{"compound": "Cs2LaAcF8", "space_group": "No. 119", "method": "ML-DFT-r2SCAN", "electron effective mass [m_e]": 17.4}
{"compound": "GeSi2Se6", "space_group": "No. 82", "method": "ML-r²SCAN+rVV10", "electron effective mass [m_e]": 0.77}
{"compound": "AcBi2O4At", "space_group": "No. 123", "method": "ML-DFT-r2SCAN", "electron effective mass [m_e]": 0.186}
{"compound": "SrGdCuSe2S", "space_group": "No. 63", "method": "ML-HSE06 with spin-orbit coupling where it matters, over all directions", "electron effective mass [m_e]": 0.57}